Calculated results with some random noise added

Formula & Symmetry & Case & Theory & Remark & Binding energy E$_b$ (energy released on pairing) for (Ca$_{\mathrm{Hf}}$-Ca$_{\mathrm{Hf}}$)$^{×}$ formed from Ca$_{\mathrm{Hf}}^{×}$ + Ca$_{\mathrm{Hf}}^{×}$ [eV] \\
\hline
monoclinic HfO$_2$ & P2$_1$/c & Ca substitutional on Hf paired with a Ca substitutional on Hf (CaHf–CaHf) & approximate HSE06 hybrid DFT & the host may rearrange around Ca_Hf–Ca_Hf(0); the host may rearrange around Ca_Hf(0) & 0.68 \\